Surrogate-model predictions

zinc-blende InP, Al replacing an In atom paired with a Ga atom occupying a P site; ML-estimated HSE06; pair binding energy (Al_In(0) + Ga_P(-1) → Al_In–Ga_P(-1)): 0.11 eV
SiGe, ordered as zinc blende (the real alloy is random), nearest-neighbor pair of a H interstitial and O at a Si site; surrogate HSE06; binding energy (positive if they attract) (O_Si(0) + H_i(+1) → O_Si–H_i(+1)): 1.77 eV
orthorhombic Si2N2O, Ba at a Si site paired with interstitial H; surrogate HSE06; pair binding energy at total charge -1: 3.19 eV
zinc-blende BAs, Nb on B's site next to interstitial B; ML-predicted HSE06; equilibrium binding energy at mid-gap: 1.29 eV
rutile GeO2 [P42/mnm], single Cu interstitial paired with As occupying one Ge site at nearest-neighbour distance; estimated HSE06; binding energy of the +3 complex: -0.7 eV
rhombohedral LaAlO3, 1NN complex of the P_La substitutional defect with the Cu interstitial; ML-estimated HSE06; binding energy associated with P_La(+2) + Cu_i(+3) → P_La–Cu_i(+5): 0.32 eV
β-Ga2O3, Ba-on-Ga substitution paired with one In atom in place of a host Ga atom at nearest-neighbour distance; estimated HSE06; pair binding energy for a Fermi level at the conduction band's bottom: 0 eV
diamond cubic Si [Fd-3m], Sb on the Si sublattice next to interstitial Na; surrogate HSE06; binding energy (positive if they attract) (Sb_Si(+1) + Na_i(+1) → Sb_Si–Na_i(+2)): -0.39 eV
monoclinic ZrO2, first-neighbour pair formed by Al at a site normally held by Zr and Li at a site normally held by Zr; surrogate HSE06; energy lowering upon pairing, Al_Zr(0) + Li_Zr(+1) → Al_Zr–Li_Zr(+1): 1.24 eV
diamond, Y on C's site next to a vacancy of C; surrogate HSE06; energy gain upon Y_C(-1) + v_C(-1) → Y_C–v_C(-2): 8.3 eV
θ-Al2O3 [C2/m], Si on Al's site next to interstitial Co; estimated HSE06; binding energy of the complex formed via Si_Al(+1) + Co_i(+1) → Si_Al–Co_i(+2): -0.49 eV
sphalerite-type CdTe, Mg_Cd-Cu_i pair; ML-HSE06; charge-conserving binding energy for Mg_Cd(0) + Cu_i(+1) → Mg_Cd–Cu_i(+1): 0.09 eV
zinc-blende ZnTe, Ga_Zn-O_Te pair; ML-predicted HSE06; binding energy (positive if they attract) (Ga_Zn(+1) + O_Te(0) → Ga_Zn–O_Te(+1)): 0.15 eV
h-BN, Cl on N's site next to interstitial Fe; surrogate HSE06; binding energy (positive if they attract) (between neutral defects): 2.2 eV
HfZrO4 [Pc], C_O-Cd_Zr pair, an ordered alloy; ML-estimated HSE06; energy gain upon C_O(-2) + Cd_Zr(-2) → C_O–Cd_Zr(-4): -0.54 eV
alpha-quartz SiO2, calcium substituting for silicon paired with nitrogen substituting for oxygen; ML-estimated HSE06; fixed-charge binding energy (q = -2): 0 eV